Approximate values from a learned model for materials that may not exist (not first-principles results).

With ML-HSE06 hybrid DFT, we obtain for Sn on the Hf site (Sn_Hf) in hafnium tin oxide HfSnO4 (I41/amd) (remark: further charges may be stable) a transition level above valence band (0/-1) of 4.04 eV. With ML-r2SCAN meta-GGA, we obtain for the iron silicide Fe31Si (Fm-3m) a formation energy of 0.00 eV/atom. Calculations on monolayer PdSe2 on NiTe2 with ML-r2SCAN+rVV10 with HSE06 band edges (remark: this method failed a lab check) yield an electron barrier of 0.92 eV. With ML-r2SCAN+rVV10, we obtain for the (010) facet of barium nitride Ba5N9 (Fdd2) a surface energy of 0.59 J/m2. Calculations on amorphous Y0.71N0.29 with ML-r2SCAN meta-GGA (remark: a learned potential made the glass) yield a formation energy of -0.85 eV/atom. With an ML model of the study of adsorption in HSE06+D4 (starting from r2SCAN+rVV10's structures), we obtain for the (001) surface of LiMn2Pd3 (P4/nmm) an adsorption energy of CO by HSE06+D4 of -1.23 eV. Calculations on LaZn4 in contact with InAlAs2(001) with ML-r2SCAN with HSE06 band edges (remark: this method failed a lab check) yield an electron barrier of 0.26 eV. With ML-r2SCAN+rVV10 with HSE06 band edges, we obtain for a Sr vacancy defect (Vac_Sr) in Sr2P2O6 (P21/c) (in the growth regime where the defect forms most readily) (remark: further charges may be stable) a formation energy with Fermi level in mid gap of 0.14 eV. Calculations on amorphous hafnium yttrium zirconium oxynitride (Y/(Hf+Y+Zr) = 0.31, Zr/(Hf+Y+Zr) = 0.2, N/(N+O) = 0.41) with ML-r2SCAN with HSE06's shift (remark: a learned potential made the glass; this method failed a lab check) yield a predicted Tauc gap of 3.33 eV. With ML-r2SCAN+rVV10, we obtain for MoS2 monolayer supported on Cd(0001) a unrelaxed work of separation of 0.49 J/m². With ML-r2SCAN meta-GGA, we obtain for the lithium zirconium iridium germanide LiZrIrGe (F-43m) a shear modulus of 70 GPa. With ML-r2SCAN meta-GGA, we obtain for amorphous Ta0.32Sr0.3Hf0.21Nb0.17O1.945 (remark: a learned potential made the glass) a static dielectric constant of 16.3.